# A fitted model's guesses for materials that may not exist (not calculations)

Q: What does ML-r2SCAN+rVV10 give for Si₀.₆₂Mg₀.₃₅Ti₀.₀₃Ox glass (remark: a learned potential made the glass)?
A: The formation energy is -2.97 eV/atom.